Surrogate-model predictions

According to estimated HSE06, a Ni_C-O_i pair in 4H-silicon carbide has a pair binding energy (p-type limit, EF = Ev, positive = bound) of 1.3 eV.
According to estimated HSE06, a Ba_Hf-N_i pair in monoclinic hafnia [P2_1/c] (remark: shallow levels aren't counted) has an E(3−/−) - E_VBM of 3.22 eV.
At the ML-HSE06 level, a Fe_Zr-Sr_Zr pair in m-zirconium dioxide (remark: shallow levels aren't counted) shows an E(−/0) - E_VBM of 1.15 eV.